Y9C3O2NF6 (P4/mmm) by ML-HSE06 -> estimated energy gap 0.00 eV